At the ML-r2SCAN+rVV10 with HSE06 band edges level, the Co2Si-type Ni<sub>2</sub>Ge(001)/tetragonal LaCuOSe(100) interface (remark: this method failed a lab check) shows an E<sub>F</sub> − E<sub>v</sub> at the interface of 0.9 eV.
At the ML-HSE06 with spin–orbit coupling level, the InP<sub>0.625</sub>As<sub>0.375</sub>/In<sub>0.625</sub>Al<sub>0.3125</sub>Ga<sub>0.0625</sub>As<sub>0.5</sub>P<sub>0.5</sub> interface on a (001) InP substrate shows an estimated band gap of In<sub>0.625</sub>Al<sub>0.3125</sub>Ga<sub>0.0625</sub>As<sub>0.5</sub>P<sub>0.5</sub> of 1.5 eV.
At the ML-r2SCAN+rVV10 level, Si3O5Te (space group P21) shows a cohesive energy of 6.0 eV/atom.
At the ML-r²SCAN level, YNb<sub>20</sub>Si<sub>9</sub>Pt<sub>2</sub> (space group P1) shows a ρ × λ (worst axis) of 34 ×10⁻¹⁶ Ω m².